Surrogate-model predictions

crystal	system	functional	rate-limiting migration barrier [eV]
La2O3	interstitial S [0], hexagonal	ML-estimated HSE06	0.95